Surrogate-model predictions

With ML-predicted r2SCAN+rVV10, we obtain for La2O2Se (01-11) on Th2N2Te (102) an interface separation energy of 0.8 J m⁻².

Calculations on P63/mmc Lu(10-10) on P63/mmc ZrNi3(0001) with ML-predicted r2SCAN+rVV10 yield an interface separation energy of 3.7 J m⁻².

With ML-predicted r2SCAN+rVV10, we obtain for YAlO3 (001) on NdGaO3 (100) an interface separation energy of 3.4 J m⁻².

With ML-predicted r2SCAN+rVV10, we obtain for Fm-3m DyH2(110) on P-31m Ta2N(10-10) an interface separation energy of 2.5 J m⁻².